{"compound": "CsSc2ZrS2", "space_group": "P4/mmm, tetragonal", "method": "ML-DFT (PBEsol)", "enthalpy of formation [eV atom⁻¹]": -1.22}